formula, symmetry, theory, rigidity modulus [GPa]
AuCdBi intermetallic, "F4̄3m, no. 216", ML-r2SCAN meta-GGA, 13.3